# Values estimated by a neural network for possibly hypothetical materials

Within ML-PBEsol+SOC, tetragonal Mn₃Cu₃Ag₁₃Au₁₃ (P4₂/mnm) is found to have an electron-phonon resistivity at 300 K of 7.6 μΩ-cm.
TaNi2Ga on Ga2AsP(001) was studied in ML-DFT (r2SCAN), where its energy per unit interface area equals 0.94 J/m2.
Within ML-r2SCAN+U, trigonal CsIn(SeO₃)₂ (101̄1) (P3) is found to have a surface energy σ of 0.40 J/m2.
Within ML-DFT (r2SCAN), tetragonal Ca₃PPt₄ (I4/mmm) is found to have a bulk modulus of 98 GPa.
monoclinic Hg₂Br₃F (100) (C2/m) was studied in ML-DFT (r2SCAN), where its surface energy σ equals 0.06 J/m2.
A H interstitial (Hᵢ) in monoclinic Mg₂TaN₃ (C2/m) was studied in ML-DD-RSH-CAM (remark: further charges may be stable), where its (0/+) donor level above the valence band equals 2.24 eV.
rhombohedral GaS (R3̄m) was studied in ML-hybrid DFT (HSE06), where its high-frequency relative permittivity equals 5.76.
the AuAl₂(111)/ML Bi₂Se₃ junction was studied in ML-r2SCAN+rVV10, where its work of separation without relaxation equals 0.94 J/m2.
a bilayer of GeS₂ was studied in ML-r2SCAN+rVV10 (remark: this method failed a lab check), where its interfacial work of separation equals 0.243 J/m2.
Cu(001) in contact with LiTaO₃(101̄0) was studied in ML-r2SCAN+rVV10 (remark: this method failed a lab check), where its ideal work of separation (W_sep) equals 0.98 J/m2.
triclinic C₆H₇BrO₄ (P1̄) was studied in ML-r2SCAN+rVV10, where its electron effective mass m* equals 6.3 m₀.
Within ML-r2SCAN with HSE06 band edges, P incorporated on the Si sublattice (P_Si) in monoclinic SiO₂ (C2/c) (remark: further charges may be stable) is found to have a (0/+) donor level above the valence band of 5.95 eV.
orthorhombic MnSeO₄ (001) (Pnma) (from the bulk band edges) was studied in ML-r2SCAN+rVV10, where its ionization potential equals 7.11 eV.
Within ML-DFT (r2SCAN), cubic Zn₂RhAl (110) (F4̄3m) is found to have a surface energy σ of 1.17 J/m2.
Within ML-r2SCAN+rVV10 with HSE06 band edges, monolayer MoSi2N4 on Fe(100) (remark: this method failed a lab check) is found to have an Ec − EF at the interface of -0.09 eV.
Within ML-DFT (r2SCAN), orthorhombic KTh₂S₄ (Pmmn) is found to have a rigidity modulus of 17.3 GPa.